Crystal & Space group & Case & Theory & Electron work function [eV] \\
\hline
Mg5NiAg & P4/mmm & (115) surface & ML-r2SCAN meta-GGA & 3.81 \\
AgHf$_2$(11$\bar{2}$0) surface & R3 & - & ML-r2SCAN meta-GGA & 3.95 \\
BiZn$_2$Au$_2$(103) surface & I4/mmm & - & ML-r2SCAN meta-GGA & 4.37 \\
Cr$_4$Ta$_2$Si$_5$(120) surface & Ibam & - & ML-r2SCAN meta-GGA & 4.44 \\